{"compound": "amorphous Ta0.7In0.3O2.2 on monolayer WSe2", "method": "ML-r2SCAN with hybrid band edges", "remark": "a learned potential made the glass; this method failed a lab check", "CBO (Ta0.7In0.3O2.2 relative to WSe2) [eV]": 0.30}
{"compound": "a-Al0.9Y0.1O0.91N0.39/Ge interface", "method": "ML-r2SCAN with hybrid band edges", "remark": "a learned potential made the glass; this method failed a lab check", "CBO (Al0.9Y0.1O0.91N0.39 relative to Ge) [eV]": 2.27}
{"compound": "a-ZrO2/ML MoS2 interface", "method": "ML-r2SCAN with hybrid band edges", "remark": "a learned potential made the glass; this method failed a lab check", "CBO (ZrO2 relative to MoS2) [eV]": 1.84}
{"compound": "amorphous Y0.8Si0.2O1.6 on InAlAs2", "method": "ML-r2SCAN with hybrid band edges", "remark": "a learned potential made the glass; this method failed a lab check", "CBO (Y0.8Si0.2O1.6 relative to InAlAs2) [eV]": 2.02}
{"compound": "a-La0.6Ta0.4O1.9/GaSb interface", "method": "ML-r2SCAN with hybrid band edges", "remark": "a learned potential made the glass; this method failed a lab check", "CBO (La0.6Ta0.4O1.9 relative to GaSb) [eV]": 2.22}
{"compound": "a-Zr0.7Er0.3O1.85/GaN interface", "method": "ML-r2SCAN with hybrid band edges", "remark": "a learned potential made the glass; this method failed a lab check; 4f levels left out", "CBO (Zr0.7Er0.3O1.85 relative to GaN) [eV]": 1.41}
{"compound": "a-Zr0.9P0.1O2.05/ML WS2 interface", "method": "ML-r2SCAN with hybrid band edges", "remark": "a learned potential made the glass; this method failed a lab check", "CBO (Zr0.9P0.1O2.05 relative to WS2) [eV]": 1.44}
{"compound": "a-Zn0.6Y0.4O1.2/4H-SiC interface", "method": "ML-r2SCAN with hybrid band edges", "remark": "a learned potential made the glass; this method failed a lab check", "CBO (Zn0.6Y0.4O1.2 relative to 4H-SiC) [eV]": -1.13}